Estimated by a model fitted to DFT

Compound  Method  Remark  Work of separation [J/m²]
tetragonal Hf2Si(001) on fcc Th(111)  surrogate r2SCAN+rVV10  -  2.93
K(110)–K-terminated cubic perovskite-structured KMgF3(001) interface  surrogate r2SCAN+rVV10  this method failed a lab check: a work of adhesion's change between two substrates  0.18
P-3m1 Nd2O2Se(0001) on P21/m V2O5(001)  surrogate r2SCAN+rVV10  -  1.02
fcc Ag(100) on cubic YPd3(111)  surrogate r2SCAN+rVV10  -  2.5
tetragonal PtS(100) on rhombohedral RbHoSe2(0001)  surrogate r2SCAN+rVV10  -  0.76
I-42d ZnSnAs2(110) on Fm-3m Rb2PtCl6(100)  surrogate r2SCAN+rVV10  -  0.22
cubic BeS(100) on cubic PbSe(100)  surrogate r2SCAN+rVV10  -  0.64
β′-NbRu(110) on rhombohedral Bi(01-15)  surrogate r2SCAN+rVV10  -  2.24
CrB-type TaB(001) on hexagonal Re(10-11)  surrogate r2SCAN+rVV10  -  5.77
c-BN(100) on tetragonal RbAlF4(001)  surrogate r2SCAN+rVV10  -  0.41
cubic CoSi2(111) on cubic BP(100)  surrogate r2SCAN+rVV10  this method failed a lab check: work of separation  2.54
hexagonal NbSi2(0001) on tetragonal InGaAs2(001) [zincblende (100)]  surrogate r2SCAN+rVV10  this method failed a lab check: work of separation  1.67
Fm-3m InTe(111) on I4/mmm MoSi2(001)  surrogate r2SCAN+rVV10  -  1.11
Pm-3m ZrRh3(100) on C2/m Hf2Te(001)  surrogate r2SCAN+rVV10  -  2.77
tetragonal TaAs(101) on cubic PbS(110)  surrogate r2SCAN+rVV10  this method failed a lab check: work of separation  1.04
P63/mmc Ti2InN(10-10) on Pm-3m Sc3InN(110)  surrogate r2SCAN+rVV10  -  1.52